Predictions of a model fitted to DFT for possibly hypothetical materials.

ML-r2SCAN+rVV10 gives Ge₂SiSe₆ (No. 72) a shear elastic modulus of 12 GPa. ML-r2SCAN meta-GGA gives an isolated Hf solute atom in tantalum (No. 139) a heat of solution with respect to the pure elemental solute of 0.5 eV.